Task: estimate the ML-HSEsol result for ReOsGaAl2Si (space group C2).
Answer: static dielectric constant κ 41

Task: estimate the ML-r²SCAN result for CaLuCuSe2S (space group Cmcm).
Answer: enthalpy of formation -1.8 eV/atom

Task: estimate the ML-r²SCAN+rVV10 with HSE06 band edges result for the 1L-BiOCl/ZrSiSe interface (remark: this method failed a lab check).
Answer: Ec − EF at the interface 0.2 eV

Q: What does ML-r²SCAN+rVV10 with HSE06 band edges give for N on Se's site in Cd4Te3Se (space group P-43m) (remark: further charges may be stable)?
A: The (0/−) acceptor level above the valence band is 0.1 eV.